# Neural-network predictions for real and hypothetical materials (not calculations)

[ML-r²SCAN] SrRhO3 (Cmcm), (010) face: E_vac − E_F = 2.63 eV
[ML-r²SCAN] Tb2O3 (R-3c), (01-12) face (remark: 4f levels left out): ionization energy = 4.76 eV